Formula & Space group & Method & Cohesive energy (E$_{coh}$) [eV per atom] \\
\hline
monoclinic Ca$_5$SrSb$_4$ & C2/m & ML-r2SCAN+rVV10 & 3.59 \\
orthorhombic GaIn$_5$Pd$_6$ & Cmmm & ML-r2SCAN & 3.85 \\
orthorhombic SnMnLaS$_3$ & Pnma & ML-r2SCAN & 4.58 \\
rhombohedral Al$_3$CuNi$_3$Sb$_5$ & R3m & ML-r2SCAN & 3.74 \\
cubic CLaCuGa & F$\bar{4}$3m & ML-r2SCAN & 4.72 \\
FeCo10Sb2As5 & Pnma & ML-r2SCAN & 4.05 \\
V16S15Br & Cm & ML-r2SCAN & 4.97 \\
rhombohedral AlMo$_3$NbMg & R3m & ML-r2SCAN & 4.84 \\
Sr2Pt4Zn5 & Fmmm & ML-r2SCAN & 3.72 \\
orthorhombic Ta$_2$SrKO$_6$F & Ima2 & ML-r2SCAN & 6.55 \\
tetragonal AuBa$_2$At & P4/mbm & ML-r2SCAN+rVV10 & 3.61 \\
orthorhombic TiSn$_2$Zr$_{12}$SiO$_{32}$ & Fmm2 & ML-r2SCAN & 7.06 \\
ScMn5Pt6 & Cmmm & ML-r2SCAN & 5.41 \\
Ac2Zr4Si5Ge3Mo3 & P-3m1 & ML-r2SCAN & 5.56 \\
orthorhombic Au$_2$NaB$_2$ & Fddd & ML-r2SCAN & 4.12 \\
hexagonal IrNiAs & P$\bar{6}$2m & ML-r2SCAN & 4.99 \\